Estimates, from a fitted model

For each compound: ML-estimated band gap [eV]; ML-estimated incompressibility [gigapascals]; ML-estimated highest Raman-active frequency [cm⁻¹]
Tb0.6Lu0.4VO4 = 3.6 130 900
K0.16Na0.84AsSe2 = 1.9 19 270
Ge1 K1 S6 Sb1 Se2 = 2.2 17 440
Er2Sn4Sb4Te8S5 = 0.59 37 260
CrI2.7Br0.3 = 1.0 18 250
Cd6 Fe2 O20 Sb2 Ti3 = 2.3 180 760
AgLaSiO4 (P21/c) = 4.0 110 940
Ba4Ge2.1Pb0.9S9Cl2 = 2.5 35 450
I1 O1 Tb1 = 4.5 41 490
CdBiSe2F = 1.0 52 260
Ce3 F2 O4 Ta1 Te2 = 1.4 80 610
PbS0.97O0.03 = 0.45 53 79
Gd2Ti3.96Fe0.04O11 = 3.3 160 840
Ag1 I7 Yb2 = 2.4 16 160
Ba1.7Ti0.3AgSi3 = 0.18 58 450
Cd6 Cs4 S9 Se1 Ti1 = 2.4 29 400
As4 In1 Se8 = 1.4 27 280
Na1 Nd1 S3 = 2.4 40 390
La1 S6 Y3 = 2.4 75 350
Al7LaO12 = 6.8 200 890
monoclinic Ga1 K1 Se3 (P2_1/c) = 2.1 20 300
Dy1 Ga3 O6 = 4.7 160 780
Ir1 O3 Tm1 = 1.8 210 650
Ge2 Sn1 Zn1 = 0.47 59 230
Zn2.8Ba0.2N2 = 1.5 140 610
monoclinic Ag1 Au1 Ge1 Se4 Sr1 (C2) = 1.5 37 280
cubic Cl6 Na1 Rb2 Yb1 (Fm-3m) = 3.9 22 280
Li2 P1 Se3 = 2.7 32 490
Mn1 N3 Sc1 Sr2 = 1.1 90 700
H2 Ir2 O6 Zr1 = 2.2 190 1600
B1 Ga1 S2 Se1 = 3.0 33 930
C1 Te2 = 1.7 9 1100